Predictions of a model fitted to DFT for possibly hypothetical materials.

With ML-r2SCAN+rVV10, we obtain for a-Ga₀.₄₉Pb₀.₄₆In₀.₀₅O₁.₂₇ (remark: a learned potential made the glass) an elastic modulus (E) of 45.1 GPa.
Calculations on a La₅MgTe₄(001) slab [P1] with ML-r2SCAN+rVV10 yield a work function of 2.87 eV.
With ML-r2SCAN+rVV10 with HSE06 band edges, we obtain for P21/c Pb2O3(10-1) on P63/mmc MoTe2(0001) a band offset VBM(film) − VBM(substrate) of -1.13 eV.
With ML-r2SCAN+rVV10 with HSE06 band edges, we obtain for Zr₂N₂S(0001) (P6₃/mmc) grown on titanium dioxide (100) (P4₂/mnm) a band offset VBM(film) − VBM(substrate) of 1.97 eV.
Calculations on a palladium disulfide (001) (Pbca)/aluminum arsenide (110) (F-43m) stack with ML-r2SCAN+rVV10 (remark: this method failed a lab check) yield a work of separation of 0.37 J m⁻².
With ML-r2SCAN with HSE06 band edges, we obtain for a Tm-for-Dy substitution (Tm_Dy) in dysprosium oxide [P-3m1] (defect formation energy minimized over growth conditions) (remark: further charges may be stable) a defect formation energy at mid-gap of 0.29 eV.
Calculations on a CaLa₂Pd₂(201) slab [Cmmm] with ML-RPBE yield a RPBE adsorption energy of CO of -1.37 eV.
Calculations on Ba₂GaO₂Pd [P4/nmm] with ML-r2SCAN yield a ΔEf of -1.97 eV/atom.
Calculations on a sodium bifluoride (01-12) (R-3m)/Rb₂PtS₂(011) (Immm) stack with ML-r2SCAN+rVV10 (remark: this method failed a lab check) yield a work of separation of 0.37 J m⁻².
With ML-HSE06, we obtain for F on O's site in Ca2Pt3O8 [R-3m] (remark: further charges may be stable) a trap level Et − Ev (+/0) of 1.29 eV.
Calculations on the In₀.₁₈₇₅Al₀.₁₂₅Ga₀.₆₈₇₅As–In₀.₅₆₂₅Al₀.₄₃₇₅As heterointerface, coherently strained to (110)-oriented Ge with ML-HSE06 + spin-orbit coupling (remark: this method failed a lab check) yield a band offset CBM(second layer) − CBM(first layer) of -0.04 eV.
With ML-r2SCAN, we obtain for La2YAgS5 [Cmc21] a Tr(κL)/3 of the isotopically pure material at 300 K (BTE, r2SCAN functional) of 1.58 W/(m K).
With ML-r2SCAN, we obtain for a-In₀.₃₅B₀.₃₃P₀.₂₁Zr₀.₁₁O₁.₇₆ (remark: a learned potential made the glass) a static relative permittivity of 9.5.
With ML-r2SCAN+rVV10, we obtain for NbS₄W [Pm] a shear modulus of 37.1 GPa.
Calculations on the zinc telluride–In₀.₁₈₇₅Al₀.₆₂₅Ga₀.₁₈₇₅As₀.₂₅Sb₀.₇₅ heterointerface, coherently strained to (001)-oriented In₀.₈₇₅Al₀.₁₂₅As with ML-HSE06 + spin-orbit coupling (remark: this method failed a lab check) yield a band offset VBM(first layer) − VBM(second layer) of -0.40 eV.
Calculations on a F-for-S substitution (F_S) in Ba₆Cu₃Ge₄Li₇MgS₂₄Si₂ [P1] with an ML model of the study of a defect (r2SCAN, against HSE06's band edges) (remark: further charges may be stable) yield a formation energy of the defect with the Fermi level at mid-gap, under growth conditions that favour it of 1.62 eV.